orthorhombic MgNb (space group Pmma, orthorhombic) / ML-r2SCAN meta-GGA / plasma frequency 4.1 eV